Rough figures, taken from calculations and perturbed at random.

Note that the approximate r²SCAN migration barrier for 3D percolation for diffusion of interstitial S in rhombohedral LaAlO3 (q = -2) is 2.55 eV.
Entry for diffusion of interstitial B in 4H-SiC (q = +3): approximate HSE06 migration energy in the (0 0 1) plane = 1.81 eV.
The table lists the approximate r²SCAN migration energy barrier along the [1 2 -1] direction for diffusion of interstitial vanadium in rhombohedral LaAlO3 (q = +2, unpaired electrons: 3) as 1.1 eV.
If you need the migration barrier for 3D percolation for diffusion of interstitial He in rhombohedral LaAlO3 (q = 0), approximate HSE06 gives about 1.0 eV.
According to approximate r²SCAN, the migration barrier for 3D percolation for diffusion of interstitial Al in diamond-cubic C (q = +1) equals about 0.71 eV.
In the approximate r²SCAN description of diffusion of interstitial Sn in diamond-cubic C (q = 0, unpaired electrons: 2) (remark: If the spin changes on the way, to 0 unpaired electrons, the barrier in r2SCAN could be as low as 5.76 eV; If the spin changes on the way, to 0 unpaired electrons, the barrier in HSE06 could be as low as 5.79 eV; In r2SCAN, in the smaller cell, this record's own spin lies at only 5.92 eV at the highest saddle of the path with 0 unpaired electrons), the migration barrier for 3D percolation is about 6.88 eV.
Question: For Sb migration by the interstitial mechanism in SnO (P4/nmm, tetragonal, charge -1), what is the migration energy in the (0 0 1) plane in approximate HSE06? Answer: 0.56 eV.
When F migration by the vacancy mechanism in GaN (P63mc, wurtzite, on N's site, paired with a vacancy of N, charge +3) (remark: The guest and the vacancy have formal charges of one sign, so they may repel, and be kept together only by the definition) is treated with approximate r²SCAN, the migration energy in the (0 0 1) plane is about 3.8 eV.
For diffusion of interstitial Br in GaSb (q = +1) (remark: The final single points moved r2SCAN's barrier by -0.14 eV, so it depends on the k-points, or on which electronic state a run finds), the migration barrier for 3D percolation at the approximate HSE06 level of theory is 1.24 eV.
The migration energy barrier along the [0 0 1] direction obtained with approximate r²SCAN for diffusion of interstitial K in β-Si3N4 (q = +1) is 0.4 eV.
Approximate r²SCAN migration barrier for 3D percolation for diffusion of interstitial P in garnet Y3Al5O12 (q = -1) (remark: In r2SCAN a form with the displaced host atom further from the guest, or the host further rearranged, lies up to 0.3 eV below the lowest compact form): 0.74 eV.
Property: migration barrier for 3D percolation; system: migration of the Ga_Ca–V_Ca pair in fluorite-type CaF2 (q = -1); approximate HSE06 value: about 1.39 eV.
[approximate r²SCAN] The migration energy in the (0 0 1) plane for diffusion of interstitial Ti in ordered zinc-blende InGaAs2 (q = +2, unpaired electrons: 2) is about 0.60 eV.
